Machine-learning estimates, not calculations

compound, method, remark, interfacial work of separation [J/m²]
hexagonal SrAg5(0001) on top of rhombohedral GeSb2Te4(0001), estimated r2SCAN+rVV10, this method failed a lab check: work of separation, 1
hexagonal AuSn(10-11) on top of fluorite ThO2(110), estimated r2SCAN+rVV10, this method failed a lab check: work of separation, 0.9
enargite Cu3AsS4(010) on top of rock-salt KF(100), estimated r2SCAN+rVV10, -, 0.2
monoclinic TaAs2(10-1) on top of tetragonal Sn(101), estimated r2SCAN+rVV10, -, 1.1